{"compound": "Pt3Sn (111) on HfO2 (−111) (baddeleyite structure)", "method": "ML-r2SCAN+rVV10 with HSE06 band edges", "Ec − EF at the interface [eV]": 2.5}
{"compound": "1L antimonene/Pb (111)", "method": "ML-r2SCAN+rVV10", "unrelaxed separation energy per unit area [J m-2]": 0.4}
{"compound": "rhombohedral CdTlAsO", "space_group": "#160", "method": "ML-r2SCAN+rVV10, quasi-harmonic to first order", "r2SCAN-calculated average linear thermal expansivity at T = 300 K [ppm/°C]": 7}
{"compound": "amorphous Y0.9Sn0.1O1.13Zr0.28–GaN interface", "method": "ML-r2SCAN with hybrid band edges", "remark": "a learned potential made the glass; this method failed a lab check", "conduction-band offset ΔEc (insulator relative to the semiconductor) [eV]": 1.0}